## ZnTe(110)/Nb3In interface
ML-r²SCAN with HSE06 band edges results
remark: this method failed a lab check
n-type barrier height: 1.10 eV

## KSnF3 (space group Pna21), (013) surface
ML-r²SCAN+rVV10 results
surface energy γ: 0.29 J/m^2

## Cs3GaPb2Mg2 (space group Pmmn), (110) surface
ML-r²SCAN+rVV10 results
valence band maximum below the vacuum level: 1.98 eV

## Ca4Hf3Al10Ni36 (space group P1)
ML-r2SCAN results
bare plasma frequency ω_pl: 2.07 eV

## ScSn6Te8 (space group #148), (0001) face
ML-r²SCAN+rVV10 results
surface energy γ: 0.22 J/m^2

## V3Ir2Pt3 (space group #71)
ML-r2SCAN results
bare plasma frequency ω_pl: 3.55 eV

## non-crystalline yttrium zirconium niobium silicon oxide (Y0.49Zr0.23Nb0.16Si0.12O1.835)
ML-r²SCAN+rVV10 results
remark: a learned potential made the glass
mass density ρ_m: 4.97 g/cc

## RbH (space group #225), (100) face, from the bulk band edges
ML-r2SCAN results
valence band maximum below the vacuum level: 3.70 eV